Machine-learning estimates, not calculations

According to estimated r2SCAN+rVV10, VNi3(001) with a Pt2Te3(0001) overlayer has a work per unit area to separate the interface into two free surfaces of 2.1 J/m^2.
At the estimated r2SCAN+rVV10 level, sodium(110)/lithium aluminate (100) (γ-LiAlO2 type) (remark: this method failed a lab check: a work of adhesion's change between two substrates) shows a reversible work per unit area to separate the interface into two free surfaces of 0.3 J/m^2.
According to estimated r2SCAN+rVV10, Zr5Al3C(10-11) with a tantalum diboride (10-11) overlayer has a work per unit area to separate the interface into two free surfaces of 3 J/m^2.
According to estimated r2SCAN+rVV10, zirconium carbide (100) with a Ni3Ge(100) overlayer has a work per unit area to separate the interface into two free surfaces of 3.7 J/m^2.
According to estimated r2SCAN+rVV10, P63/mmc V2AlC(0001) on I-42d CuInSe2(103) (remark: this method failed a lab check: work of separation) has a work per unit area to separate the interface into two free surfaces of 3 J/m^2.
At the estimated r2SCAN+rVV10 level, P-6m2 GaSe(0001) on I-42d ZnSiAs2(110) shows a work per unit area to separate the interface into two free surfaces of 0.2 J/m^2.
According to estimated r2SCAN+rVV10, lithium antimonide (100) with a magnesium pyrovanadate (001) overlayer has a work per unit area to separate the interface into two free surfaces of 1 J/m^2.
At the estimated r2SCAN+rVV10 level, HfPdSn(110) with a SrN2O6(110) overlayer shows a work per unit area to separate the interface into two free surfaces of 1.8 J/m^2.